Approximate values from a learned model for possibly hypothetical materials (not simulated directly):

| Formula | Symmetry | Functional | Result |
|---|---|---|---|
| MgFeV2O7 | P-1 | ML-HSE06 | electronic permittivity 4.25 |
| monoclinic C2OBr2 | C2/m, #12 | ML-HSE06 | electronic permittivity 3.19 |
| triclinic LaScSO6 | P1, #1 | ML-HSE06 | electronic permittivity 3.24 |
| monoclinic scandium pyrogermanate | C2/m, #12 | ML-HSE06 | electronic permittivity 3.35 |
| GaTi2SbO8 | P2/c | ML-HSE06 | electronic permittivity 4.77 |
| SrNiCo3O8 | R-3m | ML-r2SCAN+U and HSE06 | electronic permittivity 6.07 |
| NiTa2O6 | Pmn21 | ML-r2SCANh | electronic permittivity 4.97 |
| Sn3GeSe4 | Pmn21 | ML-r2SCAN | electronic permittivity by r2SCAN 21.8 |